Estimated by a model fitted to DFT

Within estimated r2SCAN+rVV10, a monoclinic MoO2 (010)/orthorhombic YSi (010) junction is found to have a separation work of 2.1 J/m^2.
an orthorhombic BaCO3 (001)/cubic GaSb (110) junction was studied in estimated r2SCAN+rVV10, where its separation work equals 0.4 J/m^2.
Within estimated r2SCAN+rVV10, a monazite-type LaVO4 (001)/orthorhombic Ag2BaSnS4 (001) junction is found to have a separation work of 0.7 J/m^2.
a β-Ta2N (0001)/orthorhombic AlGaN2 (010) [wurtzite (10-10)] junction was studied in estimated r2SCAN+rVV10 (remark: this method failed a lab check: work of separation), where its separation work equals 4.2 J/m^2.
P63/mmc NbSe2(0001) on Fm-3m Cs2PtCl6(111) was studied in estimated r2SCAN+rVV10 (remark: this method failed a lab check: work of separation), where its separation work equals 0.2 J/m^2.
Fm-3m Ir(100) on Cmcm YGe(001) was studied in estimated r2SCAN+rVV10, where its separation work equals 4.1 J/m^2.
Within estimated r2SCAN+rVV10, an orthorhombic Y3Ge5 (001)/cubic VN (100) junction is found to have a separation work of 1.5 J/m^2.
I-4 Zr3Te(110) on I-4 ZnGa2Te4(100) was studied in estimated r2SCAN+rVV10 (remark: this method failed a lab check: work of separation), where its separation work equals 2.5 J/m^2.
a tetragonal ZrS (001)/cubic CaSe (100) junction was studied in estimated r2SCAN+rVV10 (remark: this method failed a lab check: work of separation), where its separation work equals 0.4 J/m^2.
a tetragonal MoSi2 (101)/tetragonal WSi2 (101) junction was studied in estimated r2SCAN+rVV10, where its separation work equals 5.4 J/m^2.
Cmcm CaAg(010) on R-3m Bi(0001) was studied in estimated r2SCAN+rVV10, where its separation work equals 1.1 J/m^2.
a matlockite-type BaHBr (001)/trigonal ZrS2 (0001) junction was studied in estimated r2SCAN+rVV10, where its separation work equals 0.3 J/m^2.
Within estimated r2SCAN+rVV10, a cubic YbHg (111)/cubic CoSi2 (111) junction is found to have a separation work of 2.3 J/m^2.
Within estimated r2SCAN+rVV10, a tetragonal MnF2 (100)/tetragonal Ba2OTe (001) junction is found to have a separation work of 0.5 J/m^2.
a cubic ScAl3 (110)/body-centered cubic Li (100) junction was studied in estimated r2SCAN+rVV10, where its separation work equals 1.6 J/m^2.
Ga (010) on Ta-terminated TaN (0001) (tungsten carbide structure) was studied in estimated r2SCAN+rVV10 (remark: this method has passed no lab check, and failed one on pairs that react), where its ideal work of separation (W_sep) equals 4 J/m^2.